{"compound": "LaAg2Al3", "space_group": "P6/mmm, #191", "method": "ML-r2SCAN", "predicted band gap [eV]": 0.00}
{"compound": "Mn2CoPt5", "space_group": "Pbam, #55", "method": "ML-r2SCAN", "predicted band gap [eV]": 0.00}